Machine-learning estimates, not calculations

When I4/mcm TiSb2(112) on P-3m1 Er2O2Se(0001) is calculated with ML-predicted r2SCAN+rVV10 (remark: this method failed a lab check: work of separation), the work of separation is 1 J/m².

When YCu5(10-10) deposited on Rh(110) is calculated with ML-predicted r2SCAN+rVV10, the work of separation is 4.3 J/m².